Estimates only: a machine-learned model predicted what each named method would give, and no value below is a calculation or measurement. Some random noise has been added.

Surrogate r2SCAN relaxed work of separation for Au(111) bonded to AlF$_3$(01-12) with hydrogen at an areal density of 2.1 nm^-2 in between (remark: not checked against measurements): about 0.1 J m⁻².
Evaluating the complex binding energy (neutral pair from neutral constituents, energy released on pairing) for N on Si's site next to Ni on Si's site in zinc-blende SiGe (F-43m, an ordered alloy) with surrogate HSE06 gives 1.6 eV.
If surrogate HSE06 is used for a vacancy decorated with two Se on adjacent substitutional sites in silicon-I with an interstitial niobium atom attached, the resulting interstitial trapping energy (energy before capture minus energy after, neutral charge states throughout) is 2.0 eV.
The entry for the (As_O–V_O) defect complex in cubic scandium sesquioxide (Ia-3, cubic) records the surrogate HSE06 Eb (neutral defects, positive = bound) as about 4.20 eV.
Here the E_b (neutral pair from neutral constituents, energy cost of separating the pair) for the complex formed by a substitutional indium impurity and a substitutional tantalum impurity in Si is given by surrogate HSE06 as 1.94 eV.
The segregation energy (dopant energy at the best interface site minus that inside the semiconductor) for indium occupying one Si site at the interface of Si(110) with an overlayer of BaGe$_6$ (remark: an idealized interface), according to surrogate r2SCAN, is about -1.9 eV.
In the case of an interface holding 3.3 atoms/nm² of carbon between Ni(111) and SnO$_2$(100) (remark: this method failed a lab check: a work of adhesion's change between two substrates), the work of separation (relaxed separated slabs minus the joined interface, per unit area, with the impurity on its preferred side) from surrogate r2SCAN+rVV10 is about 1.5 J m⁻².
System: In(101) bonded to Nb-terminated Nb$_2$AlC(0001) with 2.7 oxygen atoms per square nanometre in between (remark: this method has passed no lab check, and failed one on pairs that react); functional: surrogate r2SCAN+rVV10; relaxed separation work: 2.2 J m⁻².
Applied to the Ga–Cu complex (Ga_Cu–Cu_i) in cuprite Cu2O, surrogate HSE06 gives the complex binding energy (positive means attraction) for neutral pair from neutral constituents as 0.8 eV.
What does surrogate r2SCAN give for the segregation energy (negative when the best interface site is more stable than a site inside the semiconductor) of a substitutional antimony atom placed at the a-Ga$_2$O$_3$-on-Si$_3$Ge(001) interface (remark: an idealized interface; a learned potential made the glass)? -0.6 eV.
The surrogate HSE06 prediction for the pairing energy for neutral pair from neutral constituents (isolated defects minus complex) of Br on N's site next to vanadium on Si's site in beta-Si3N4 (P63/m) is 2.5 eV.
When the interface between Bi(0001) and tungsten carbide-type TaN(10-10) containing a sheet density of 6.9e14 hydrogen atoms per cm² (remark: this method has passed no lab check, and failed one on pairs that react) is treated with surrogate r2SCAN+rVV10, the impurity-modified work of separation is 0.48 J m⁻².
This section concerns the sodium adatom trapped at the W monovacancy in 1L-WSe$_2$, whose pair binding energy (energy of the isolated neutral defects minus that of the neutral pair) in surrogate HSE06 is 1.9 eV.
In surrogate HSE06, the interstitial detachment energy (cost of moving the added interstitial far from the cluster, all species neutral) associated with silicon containing interstitial vanadium attached to a vacant site bordered by two As in substitutional positions is 2.48 eV.
